Estimates, from a fitted model

ML-estimated Debye temperature [K]:
Nb3Sb0.08Ga0.92: 280
Pd₄Sn₁₂Pr₃: 216
GeRh₀.₅S₀.₇₅: 370
SmCrSb3: 219
NiBaPtO₄: 306
LaGe₃Ni: 305
TaSi₈: 517
Ni₃Tb₂B₆ (Cmmm, #65): 552
K2LiH4O2F3: 360
Mn2Sb0.93Ge0.07 (P4/nmm): 241
Hf0.78Ta0.22: 155
YbGa6 (Pm-3m): 247
Ir₄AgNiF₁₅: 242
PbNbS₂: 188
chlorine pentafluoride (ClF₅): 184
Au₂Ni₅: 301
LaMn6Ga6: 385
ZrP₁.₁₈₅As₀.₃₉₅Se₀.₃₉: 417
Fe₀.₇Co₀.₃Sb₂S₄: 243
GaKTe₂: 164
Ga₃Te₂: 212
Nb0.94B0.06: 282
Pb₂Pd₂Sr: 153
Li₈GeP₂Se₃S₆: 288
AgYCaLi₂Ge₂: 332
Cs₂Te₇: 125
Ga₂Ge: 288
TbRbO₂: 350
Fe₀.₉₈Co₀.₀₂S: 304
Eu₀.₀₂Gd₀.₉₈Ir₂: 247
Zn₀.₈₇Ga₀.₁₃: 327
Ba₂.₈₅Mg₀.₁₅Pt₂O₇: 288